Rough figures, taken from calculations and perturbed at random.

The approximate DFT-r2SCAN value of the migration barrier (in all three dimensions) for interstitial Sb diffusion in BN (F-43m, zinc-blende, 3+ charge state) (remark: r2SCAN's barrier changed by -0.38 eV from the smaller supercell to the larger, so it may not be converged in the cell's size) is 6.4 eV.
With exchange and correlation described by approximate DFT-r2SCAN, the migration barrier (along [0 1 0]) for V_Ni-mediated Ge_Ni diffusion in NiSi (Pnma, orthorhombic) is about 2.48 eV.
The approximate DFT-HSE06 migration barrier (along [0 0 1]) for interstitial Ag diffusion in TiO2 (P42/mnm, rutile, 2+ charge state, unpaired electrons: 1) (remark: The test that the top is a first-order saddle didn't settle) is 0.66 eV.
Next is interstitial Cu diffusion in SiC (P63mc, 4H, 1+ charge state), where approximate DFT-r2SCAN puts the migration barrier (in all three dimensions) at 1.72 eV.
Approximate DFT-HSE06 puts the migration barrier (in all three dimensions) for interstitial vanadium diffusion in BN (F-43m, zinc-blende, 2+ charge state, unpaired electrons: 3) (remark: If the spin changes on the way, to 1 unpaired electrons, the barrier in r2SCAN could be as low as 1.42 eV; If the spin changes on the way, to 1 unpaired electrons, the barrier in HSE06 could be as low as 1.44 eV) at 2.16 eV.
For the migration barrier (in all three dimensions) for interstitial Mg diffusion in ordered Si0.5Ge0.5 (F-43m, ordered zinc-blende, 2+ charge state), the approximate DFT-r2SCAN value is about 1.23 eV.
Q: What is the approximate DFT-r2SCAN migration barrier (within the (1 0 -1) plane) for V_Ti-mediated Sc_Ti diffusion in TiO2 (I41/amd, anatase, 5- charge state) (remark: The guest and the vacancy have formal charges of one sign, so they may repel, and be kept together only by the definition)? A: 2.36 eV.
The predicted migration barrier (in all three dimensions) for interstitial Be diffusion in Si (2+ charge state) (remark: The lowest form's or the saddle's largest moves, in the smaller cell and then in HSE06, add up to over 0.8 Å, so HSE06's value is less sure), using approximate DFT-HSE06, is about 0.2 eV.
For the migration barrier (in all three dimensions) for interstitial Li diffusion in GaP (1+ charge state), the approximate DFT-r2SCAN value is 0.6 eV.
Property: migration barrier (in all three dimensions); system: Ge migration by the vacancy mechanism in SiC (F-43m, 3C, on Si's site, paired with a vacancy of Si, charge -1, unpaired electrons: 3) (remark: If the spin changes on the way, to 1 unpaired electrons, the barrier in r2SCAN could be as low as 3.52 eV; If the spin changes on the way, to 1 unpaired electrons, the barrier in HSE06 could be as low as 3.47 eV); approximate DFT-HSE06 value: 3.6 eV.
For the migration barrier (in all three dimensions) for He migration by the interstitial mechanism in BAs (F-43m, zinc-blende, charge 0), the approximate DFT-HSE06 value is 1.45 eV.
If you need the migration barrier (within the (0 0 1) plane) for V_Ga-mediated Be_Ga diffusion in GaN (4- charge state) (remark: The guest and the vacancy have formal charges of one sign, so they may repel, and be kept together only by the definition), approximate DFT-r2SCAN gives 1.78 eV.
Estimated migration barrier (within the (0 0 1) plane) for V_Al-mediated Ca_Al diffusion in Al2O3 (R-3c, corundum, 4- charge state) (remark: 2 of the search's elastic bands or relaxations gave no result, which could hide a lower path; The guest and the vacancy have formal charges of one sign, so they may repel, and be kept together only by the definition) (approximate DFT-r2SCAN): 2.76 eV.
For interstitial Mo diffusion in BN (F-43m, zinc-blende, 2+ charge state), the migration barrier (in all three dimensions) expected from approximate DFT-r2SCAN is about 2.1 eV.
In the approximate DFT-r2SCAN description of As migration by the interstitial mechanism in SiC (P63mc, 4H, charge +3), the migration barrier (within the (0 0 1) plane) is 2.53 eV.
Approximate DFT-HSE06 predicts the migration barrier (in all three dimensions) for interstitial H diffusion in Ge (1+ charge state) to be 0.73 eV.
